ML-DFT (r2SCAN) predicts that ordered Sr2.25Ca0.75Zr0.5Ti1.5O7 in Imm2, No. 44 has a hole eff. mass (c direction) of 2.54 m_e.

ML-r2SCAN+rVV10 predicts that Ag6NbVTe8 in P-42m, No. 111 has a hole eff. mass (c direction) of 0.66 m_e.

ML-DFT (r2SCAN) gives Eu2CaPbO6 in I4/m, No. 87 a hole eff. mass (c direction) of 7.6 m_e.

ML-r2SCAN+rVV10 gives Rb2AgBiCl6 (rubidium silver bismuth chloride) in I4/m, No. 87 a hole eff. mass (c direction) of 0.55 m_e.

ML-DFT (r2SCAN) gives Si7As5 in P2/m, No. 10 a hole eff. mass (c direction) of 0.58 m_e.

ML-r2SCAN+rVV10 predicts that Sr2H2ClBr in P4mm, No. 99 has a hole eff. mass (c direction) of 2.26 m_e.

ML-r2SCAN+U gives Y18HfMo5O36 in P-3 a hole eff. mass (c direction) of 13.8 m_e.

ML-DFT (r2SCAN) gives Ca7Si(LaO3)6 in Cmcm, No. 63 a hole eff. mass (c direction) of 3.2 m_e.